# Estimates from a network trained on simulations for possibly hypothetical materials (not calculations)

| formula | symmetry | case | theory | remark | result |
|---|---|---|---|---|---|
| Rh3GeB | P4/mbm | - | ML-r2SCAN | - | ħω_p 2.2 eV |
| FrCsGe3F10 | C2/m | - | ML-r2SCAN | - | ΔE<sub>f</sub> -2.6 eV/atom |
| WYO<sub>4</sub>(101) | P2<sub>1</sub>/m | from the bulk band edges | ML-r²SCAN+U | - | ionization potential 5.1 eV |
| Pd<sub>2</sub>LaAs | Pnma | - | ML-r2SCAN | without LO-TO splitting | highest-frequency Γ mode without LO–TO splitting 216 cm-1 |
| melt-quenched amorphous B<sub>35</sub>Co<sub>38</sub>Fe<sub>22</sub>La<sub>5</sub> | - | - | ML-r2SCAN | a learned potential made the glass | energy of formation -0.1 eV/atom |
| ordered CdTe<sub>0.75</sub>S<sub>0.25</sub> | Pmn2<sub>1</sub> | - | ML-HSEsol | - | estimated E<sub>g</sub> 1.6 eV |
| Mg2Ti3O8 | C2/m | (100) surface, from the bulk band edges | ML-HSE06 | - | ionization potential 6.8 eV |
| NiSi<sub>2</sub>(110)/ML GaS | - | - | ML-r²SCAN+rVV10 with HSE06 band edges | this method failed a lab check | n-type Schottky barrier height 1.1 eV |